Estimated by a model fitted to DFT

HfO2 in Pca21, P on Hf's site next to interstitial Na by ML-DFT-HSE06 (remark: shallow levels aren't counted) -> (0/2−) level relative to the valence band maximum 4.82 eV